{"formula": "ordered Ga0.25Al1.75O3", "sg": "R-3, #148", "case": "hydrogen at an interstitial site (H(i))", "xc": "an ML model of the study of a defect (r2SCAN, against HSE06's band edges, with one trapped carrier's self-interaction removed)", "remark": "further charges may be stable", "defect's formation energy in mid-gap, under the growth that favours it [eV]": 1.99}
{"formula": "MgHgSi2As4", "sg": "I-4", "case": "interstitial Ag", "xc": "an ML model of the study of a defect (r2SCAN, against HSE06's band edges)", "remark": "further charges may be stable", "defect's formation energy in mid-gap, under the growth that favours it [eV]": 1.41}
{"formula": "InGa2As3", "sg": "Cc", "case": "Ag on In's site", "xc": "an ML model of the study of a defect (r2SCAN+rVV10, against HSE06's band edges)", "remark": "further charges may be stable", "defect's formation energy in mid-gap, under the growth that favours it [eV]": 1.38}
{"formula": "MoMgVO4", "sg": "Cmcm", "case": "Mo on Mg's site, in the growth that favours it most", "xc": "ML-r2SCAN with HSE06 band edges", "remark": "further charges may be stable", "formation energy with Fermi level in mid gap [eV]": 1.10}